# Learned estimates of DFT results for materials that may not exist

[ML-r2SCAN meta-GGA] HfIO4 (space group No. 14), Hf_I–I_Hf double antisite, charge: 0: energy to exchange two nearby atoms = 1.81 eV
[ML-r2SCAN+rVV10 with HSE06 band edges] antimonene monolayer in contact with PtTe (remark: this method failed a lab check): electron barrier = 1.11 eV
[ML-r2SCAN meta-GGA] (131)-oriented Ti4Sn11TeO32 surface (space group No. 69), from the bulk band edges: ionization energy = 6.56 eV
[ML-r2SCAN meta-GGA] Lu2Ti2O7 (lutetium dititanate) (space group No. 227): electronic permittivity = 5.53
[ML-r2SCAN+rVV10] amorphous titanium germanium oxide (Ti0.78Ge0.22O2) (remark: a learned potential made the glass): Young's modulus = 104 GPa
[ML-HSE06+SOC] interface of In0.75Al0.25As0.3125P0.125Sb0.5625 with Mg0.25Cd0.75Te on a (001) CdTe substrate (remark: this method failed a lab check): hole barrier from the first layer into the second = 0.68 eV
[ML-r2SCAN meta-GGA] NiAl contact to c-BN (001): interface energy = 3.82 J/m²
[ML-r2SCAN meta-GGA] (010)-oriented La3Pt2Ga4 surface (space group No. 12): surface energy = 1.19 J/m2
[ML-r2SCAN meta-GGA] (010)-oriented Sb3Al2Ge surface (space group No. 65): surface energy = 0.42 J/m2
[ML-r2SCAN+rVV10] TiC (001) covered by Ni (111) (remark: this method failed a lab check): work of separation = 3.44 J/m²
[ML-r2SCAN+rVV10] Cs2TeSeS (space group No. 9), temperature: 300: mean lattice thermal conductivity with one isotope of each element at 300 K by the Boltzmann equation in r2SCAN = 0.49 W/(m K)
[ML-r2SCAN+rVV10] (10-12)-oriented Ca4In(SH)S5 surface (space group No. 156), from the bulk band edges: ionization energy = 5.34 eV
[ML-r2SCAN+rVV10] cubic RuTe2 (100)/orthorhombic FeP2 (010) stack (remark: this method failed a lab check): work of separation = 1.59 J/m²
[ML-r2SCAN+rVV10] cubic YNiBi (100)/tetragonal PrOCl (001) stack (remark: this method failed a lab check): work of separation = 0.68 J/m²
[ML-HSE06 hybrid DFT] Sr3TeSe4Br2 (space group No. 4): predicted band gap = 2.06 eV
[ML-r2SCAN+rVV10] HI2O5F (space group No. 1): hole mass = 2.80 m_e
[ML-r2SCAN meta-GGA] PbTa/HfSiO4 interface (remark: a learned potential made the glass): unrelaxed work of separation = 0.15 J/m²
[ML-r2SCAN+rVV10 with HSE06 band edges] monoclinic InTaO4 (010) with a cubic ScAl3 (110) overlayer (remark: this method failed a lab check): electron barrier = 0.98 eV
[ML-r2SCAN+rVV10 with HSE06 band edges] P-4m2 CdZnTe2(100) [zincblende (110)] on Fd-3m Si(110), fit 2: valence offset (film less substrate) = -0.50 eV
[an ML model of a dielectric-dependent hybrid+SOC] interface of Sr0.5Ca0.5Zr0.5Ti0.5O3 with AgSb0.5Ta0.5O3 on a (001) KTaO3 substrate (remark: this method failed a lab check): electron barrier from the first layer into the second = -0.50 eV
[an ML model of the study of a defect (r2SCAN, against HSE06's band edges)] MgZn7O8 (space group No. 156), Fe_{Mg} (remark: further charges may be stable): defect's formation energy in mid-gap, under the growth that favours it = -0.65 eV
[ML-r2SCAN meta-GGA] a-TeMgOx (Te:Mg = 67:33) (remark: a learned potential made the glass): static dielectric constant = 15.8
[ML-HSE06 hybrid DFT] GaNbO4 (space group P42/mmc), Cl on O's site (remark: further charges may be stable): transition level above valence band (+1/0) = 3.40 eV
[ML-r2SCAN meta-GGA] Rh3Ir/SiO2 interface (remark: a learned potential made the glass): unrelaxed work of separation = 0.60 J/m²
[ML-r2SCAN meta-GGA] MoCoPt2 (space group No. 123): plasma frequency = 4.70 eV
[ML-r2SCAN and r2SCAN+rVV10] PbGeS2 (space group P21/m): static permittivity = 32.8
[ML-r2SCAN meta-GGA] Ho12NiPt3 (space group No. 62): plasma frequency = 1.57 eV
[ML-r2SCAN meta-GGA] Nb2AlB6 (space group No. 191): shear modulus = 175 GPa
[ML-r2SCAN+rVV10] (130)-oriented Ag2ZnSnTe2Se2 surface (space group No. 5): surface energy = 0.46 J/m2
[ML-r2SCAN meta-GGA] Ca7As8O24 (space group Pm-3m): bulk modulus = 133 GPa
[ML-r2SCAN meta-GGA] (001)-oriented Zr3TiRh4 surface (space group No. 123): work function = 3.32 eV
[ML-HSE06 hybrid DFT] BaSrP2O7 (space group No. 102) (remark: without LO-TO splitting): top optical phonon = 1191 cm-1